Estimated by a model fitted to DFT

compound, functional, remark, work of separation [J/m²]
rhombohedral IrF3(01-12)/triclinic HfZrO4(001) [baddeleyite (001)] interface, ML-predicted r2SCAN+rVV10, -, 2.58
hexagonal V2GaC(0001)/cubic Nb3Pt(100) interface, ML-predicted r2SCAN+rVV10, -, 5.11
hexagonal ZrTe(11-20)/hexagonal Mo2GaC(0001) interface, ML-predicted r2SCAN+rVV10, -, 2.89
Sb(0001) deposited on OsO2(110), ML-predicted r2SCAN+rVV10, "this method has passed no lab check, and failed one on pairs that react", 1
orthorhombic CrB(111)/tetragonal IrO2(110) interface, ML-predicted r2SCAN+rVV10, -, 2.75
P63/mmc Ta2GaC(0001) on Pnma SrRuO3(010), ML-predicted r2SCAN+rVV10, -, 4.91
cubic Cu(111)/cubic InP(110) interface, ML-predicted r2SCAN+rVV10, this method failed a lab check: work of separation, 1.69
orthorhombic PtGe2(010)/hexagonal VB2(10-12) interface, ML-predicted r2SCAN+rVV10, -, 3.48
orthorhombic Ag5SbS4(110)/rhombohedral KNdS2(0001) interface, ML-predicted r2SCAN+rVV10, -, 0.49
tetragonal Ba2ZrO4(001)/tetragonal Ga2Te5(121) interface, ML-predicted r2SCAN+rVV10, -, 0.64
cubic PbS(100)/orthorhombic Ba2In2O5(100) interface, ML-predicted r2SCAN+rVV10, -, 0.97
Im-3m V(100) on Pm-3n V3Si(100), ML-predicted r2SCAN+rVV10, -, 4.62
Pnma MoGe2(001) on P63/mmc Nb2GaC(0001), ML-predicted r2SCAN+rVV10, -, 4.21
P63/m Ti3Se4(10-10) on Pnma Ni3B(001), ML-predicted r2SCAN+rVV10, -, 2.31
cubic SrTl(110)/hexagonal GaN(11-20) interface, ML-predicted r2SCAN+rVV10, this method failed a lab check: work of separation, 1.3
Pm-3m YPd3(100) on Pnma LaYO3(100), ML-predicted r2SCAN+rVV10, this method failed a lab check: work of separation, 1.55
tetragonal FePt(101)/cubic Co2FeSi(110) interface, ML-predicted r2SCAN+rVV10, -, 4.29
trigonal HfTe2(0001)/tetragonal Ti4O5(101) interface, ML-predicted r2SCAN+rVV10, -, 1.53
monoclinic As2Te3(001)/trigonal BaMg2Bi2(10-11) interface, ML-predicted r2SCAN+rVV10, -, 0.46
Fm-3m ScS(100) on I4/mcm Fe2B(001), ML-predicted r2SCAN+rVV10, -, 2.77
trigonal Ni2In3(0001)/cubic KF(100) interface, ML-predicted r2SCAN+rVV10, this method failed a lab check: work of separation, 0.4
Tl(0001) deposited on Ca-terminated CaTiO3(010), ML-predicted r2SCAN+rVV10, this method failed a lab check: a work of adhesion's change between two substrates, 0.48
Fm-3m PbS(110) on Fm-3m Cs2TeCl6(110), ML-predicted r2SCAN+rVV10, -, 0.28
rhombohedral Ba3P2O8(0001)/rhombohedral IrF3(01-12) interface, ML-predicted r2SCAN+rVV10, -, 0.49
orthorhombic CaCl2(100)/monoclinic BiSe2(10-1) interface, ML-predicted r2SCAN+rVV10, -, 0.48
hexagonal WC(10-10)/tetragonal HgI2(001) interface, ML-predicted r2SCAN+rVV10, this method failed a lab check: work of separation, 0.42
cubic TbTe(100)/orthorhombic TaB(010) interface, ML-predicted r2SCAN+rVV10, -, 2.34
cubic TlBr(100)/orthorhombic SrHfO3(010) interface, ML-predicted r2SCAN+rVV10, -, 0.79
TiAl(101) deposited on InTaO4(010), ML-predicted r2SCAN+rVV10, this method failed a lab check: a work of adhesion's change between two substrates, 2.66
tetragonal TaO2(110)/hexagonal TaSi2(0001) interface, ML-predicted r2SCAN+rVV10, -, 2.02
Fd-3m Fe3O4(110) on Cc Cu2SiS3(010), ML-predicted r2SCAN+rVV10, this method failed a lab check: work of separation, 0.89
tetragonal Bi2O2Se(103)/monoclinic Bi2In4S9(100) interface, ML-predicted r2SCAN+rVV10, -, 0.48